- Cs2Ba5Pu2Co4O18 (space group R-3m), temp. 300 K: ML-r²SCAN+U lattice thermal conductivity without isotope scattering 1.73 W/(m·K)